Surrogate-model predictions

We ran ML-HSE06 on Na on the Al sublattice directly beside Mg occupying one Al site in θ-Al2O3 and found that its binding energy with the Fermi level at the conduction band's bottom is -1.03 eV.
When B replacing a Ge atom paired with Hf at a Ge site in alpha-Ge is calculated with surrogate HSE06, the binding energy (positive if they attract) (B_Ge(-1) + Hf_Ge(0) → B_Ge–Hf_Ge(-1)) is 0.26 eV.
When a pair made of a fluorine interstitial defect and a vanadium interstitial defect in low quartz (SiO₂) is calculated with ML-predicted HSE06, the binding energy Eb (neutral pair from neutral constituents, > 0 is attractive) is 5.13 eV.
We ran surrogate hybrid DFT (HSE06) on the complex formed by the vanadium interstitial and a scandium-on-silicon substitution in 4H-carborundum and found that its Eb for Sc(Si)′ + vanadium(i)^× ⇌ (Sc(Si)-vanadium(i))′ (isolated defects minus complex) is 0.75 eV.